an ML model of a dielectric-dependent hybrid + SOC predicts that the interface of β-Al$_{1.25}$In$_{0.5}$Ga$_{0.25}$O$_{3}$ with β-AlIn$_{0.25}$Ga$_{0.75}$O$_{3}$ on β-Al$_{1.5}$In$_{0.25}$Ga$_{0.25}$O$_{3}$($\bar{2}$01) (remark: this method failed a lab check) has a barrier height for electrons going from β-Al$_{1.25}$In$_{0.5}$Ga$_{0.25}$O$_{3}$ to β-AlIn$_{0.25}$Ga$_{0.75}$O$_{3}$ of 0.04 eV.